These calculated values have been blurred a little, so none is exact

* GaN, (C_Ga + H_i) complex: approximate HSE06 hybrid DFT binding energy of the complex (EF = Ev + Eg/2, isolated defects minus complex) 2.14 eV